# Estimates from a network trained on simulations (not calculations)

Sr_N in LiSrAlN₂ (space group P2₁/c, No. 14) was studied in ML-hybrid DFT (HSE06) (remark: further charges may be stable), where its (-/0) CTL above the VBM equals 2.88 eV.
Within ML-hybrid DFT (HSE06), Cr on Ga's site in MgGa2O4 (space group P4122) (remark: further charges may be stable) is found to have a (-/0) CTL above the VBM of 4.93 eV.
Within ML-DD-RSH-CAM, V_O in YAs₂SbO₉ (space group C2/c, No. 15) (remark: further charges may be stable) is found to have a (-/0) CTL above the VBM of 5.91 eV.
Within ML-r²SCAN with HSE06 band edges, Scᵢ in ScNbO₄ (space group P2/c, No. 13) (remark: further charges may be stable) is found to have a (-/0) CTL above the VBM of 4.57 eV.
N_Te in CuGaTeS (space group Cc, No. 9) was studied in ML-hybrid DFT (HSE06) (remark: further charges may be stable), where its (-/0) CTL above the VBM equals 0.03 eV.
Li_Zn in YZnAsO (space group P4/nmm, No. 129) was studied in ML-hybrid DFT (HSE06) (remark: further charges may be stable), where its (-/0) CTL above the VBM equals 0.00 eV.
Si on Te's site in SiTe2 (space group P21/c) was studied in ML-r²SCAN+rVV10 with HSE06 band edges (remark: further charges may be stable), where its (-/0) CTL above the VBM equals 1.15 eV.
Within ML-hybrid DFT (HSE06), C_P in Be₂Si₂As₃P (space group C2, No. 5) (remark: further charges may be stable) is found to have a (-/0) CTL above the VBM of 0.05 eV.
Within ML-hybrid DFT (HSE06), Se_As in SrRhAsO₆ (space group P312, No. 149) (remark: further charges may be stable) is found to have a (-/0) CTL above the VBM of 1.81 eV.
Within ML-hybrid DFT (HSE06), W_Te in AgVTeO₅ (space group P2₁/c, No. 14) (remark: further charges may be stable) is found to have a (-/0) CTL above the VBM of 2.88 eV.
Within ML-r²SCAN with HSE06 band edges, Si_V in Cu₃VS₄ (space group P4̄3m, No. 215) (remark: further charges may be stable) is found to have a (-/0) CTL above the VBM of 0.54 eV.
Si_Al in ZnAlSbTe (space group R3m, No. 160) was studied in ML-r²SCAN+rVV10 with HSE06 band edges (remark: further charges may be stable), where its (-/0) CTL above the VBM equals 1.67 eV.
N_Zn in CuZn₃InS₅ (space group P1, No. 1) was studied in ML-r²SCAN with HSE06 band edges (remark: further charges may be stable), where its (-/0) CTL above the VBM equals 1.16 eV.
Br on S's site in MoS2 (space group P63/mmc) was studied in ML-DFT (r2SCAN) (remark: further charges may be stable), where its (-/0) CTL above the VBM equals 1.41 eV.
Within ML-r²SCAN with HSE06 band edges, Br_O in AgBi₃O₂(PO₄)₂ (space group P1, No. 1) (remark: further charges may be stable) is found to have a (-/0) CTL above the VBM of 2.75 eV.
V_O in RbCd(NO₂)₃ (space group R3, No. 146) was studied in ML-r²SCAN with HSE06 band edges (remark: further charges may be stable), where its (-/0) CTL above the VBM equals 3.75 eV.